Neural-network predictions for possibly hypothetical materials (not calculations):

When orthorhombic AsMgPSn (I212121) is calculated with ML-r2SCAN meta-GGA, the highest polar longitudinal optical phonon frequency is 362 cm⁻¹. When triclinic B2Ba6CrH11N7 (P-1) is calculated with ML-r2SCAN+rVV10 and r2SCAN, the highest polar longitudinal optical phonon frequency is 2966 cm⁻¹. When cubic Gd3O12Sc5 (Ia-3d) is calculated with ML-r2SCAN meta-GGA, the highest polar longitudinal optical phonon frequency is 735 cm⁻¹. When cubic Na8Sb4Sn (Fd-3m) is calculated with ML-r2SCAN+rVV10 and r2SCAN, the highest polar longitudinal optical phonon frequency is 196 cm⁻¹. When Cu2CdCaSe2S2 (Pmn21) is calculated with ML-r2SCAN meta-GGA, the highest polar longitudinal optical phonon frequency is 333 cm⁻¹. When tetragonal DyPS4 (I41/acd) is calculated with ML-r2SCAN+rVV10 and r2SCAN, the highest polar longitudinal optical phonon frequency is 618 cm⁻¹. When BaAg2SiS2Se2 (C2) is calculated with ML-r2SCAN+rVV10 and r2SCAN, the highest polar longitudinal optical phonon frequency is 523 cm⁻¹. We ran ML-r2SCAN+U and HSE06 on monoclinic Cs6O12PoTeTi2 (P21) and found that its highest polar longitudinal optical phonon frequency is 851 cm⁻¹.